Surrogate-model predictions

diamond cubic Si, substitutional phosphorus next to hydrogen in an interstitial position by estimated HSE06 -> binding energy Eb (neutral defects, isolated defects minus complex) 1.45 eV
diamond-cubic Ge in Fd-3m, germanium self-interstitial next to a germanium self-interstitial by ML-estimated HSE06 -> binding energy Eb (Ge_i⁰ + Ge_i⁰ → (Ge_i-Ge_i)⁰, isolated defects minus complex) 1.67 eV
α-Al2O3, aluminum-site lanthanum next to chromium in an interstitial position by ML-predicted HSE06 -> binding energy Eb (Fermi level at the valence band maximum, isolated defects minus complex) -0.65 eV
monoclinic HfO2 in P2_1/c, hafnium-site aluminum next to a hafnium vacancy defect by ML-predicted HSE06 -> binding energy Eb (Al_Hf⁻ + Vac_Hf²⁻ → (Al_Hf-Vac_Hf)³⁻, isolated defects minus complex) 0.76 eV
wurtzite GaN in P63mc, vacancy of N next to interstitial Cl by surrogate HSE06 -> binding energy Eb (Fermi level in the middle of the gap, isolated defects minus complex) 1.02 eV
alpha-quartz SiO2 in P3_221, silicon-site beryllium next to oxygen-site carbon by estimated HSE06 -> binding energy Eb (Be_Si²⁻ + C_O²⁻ → (Be_Si-C_O)⁴⁻, isolated defects minus complex) -3.37 eV
diamond (C), substitutional beryllium next to substitutional indium by surrogate HSE06 -> binding energy Eb (Be_C⁻ + In_C⁻ → (Be_C-In_C)²⁻, isolated defects minus complex) 1.19 eV
4H-SiC, carbon-site zinc next to a carbon vacancy defect by ML-estimated HSE06 -> binding energy Eb (Zn_C⁰ + Vac_C²⁺ → (Zn_C-Vac_C)²⁺, isolated defects minus complex) 2.04 eV
tetragonal HfSiO4 in I4_1/amd, hafnium-site lanthanum next to an oxygen vacancy defect by surrogate HSE06 -> binding energy Eb (La_Hf⁻ + Vac_O²⁺ → (La_Hf-Vac_O)⁺, isolated defects minus complex) 1.32 eV
C-type Y2O3, yttrium-site calcium next to oxygen-site sulfur by ML-estimated HSE06 -> binding energy Eb (Ca_Y⁻ + S_O⁴⁺ → (Ca_Y-S_O)³⁺, isolated defects minus complex) 1.94 eV
bixbyite In2O3 in Ia-3, Ca on In's site next to interstitial F by ML-predicted HSE06 -> binding energy Eb (Fermi level at the host's own trapped hole's level, isolated defects minus complex) 0.47 eV
rutile SnO2 in P4_2/mnm, oxygen-site iodine next to carbon in an interstitial position by surrogate HSE06 -> binding energy Eb (Fermi level in the middle of the gap, isolated defects minus complex) -1.28 eV
zinc-blende GaAs in F-43m, Ca on Ga's site next to Mo on Ga's site by ML-predicted HSE06 -> binding energy Eb (Ca_Ga⁻ + Mo_Ga⁺ → (Ca_Ga-Mo_Ga)⁰, isolated defects minus complex) 0.38 eV
rutile GeO2 in P42/mnm, Be on Ge's site next to Sc on Ge's site by surrogate HSE06 -> binding energy Eb (Fermi level at the valence band maximum, isolated defects minus complex) 1.21 eV
2H-AlN, hydrogen in an interstitial position next to oxygen in an interstitial position by ML-estimated HSE06 -> binding energy Eb (H_i⁻ + O_i²⁻ → (H_i-O_i)³⁻, isolated defects minus complex) -0.67 eV
monoclinic HfZrO4 in Pc, zirconium-site manganese next to hafnium-site scandium, an ordered alloy by surrogate HSE06 -> binding energy Eb (Mn_Zr²⁻ + Sc_Hf⁻ → (Mn_Zr-Sc_Hf)³⁻, isolated defects minus complex) -0.23 eV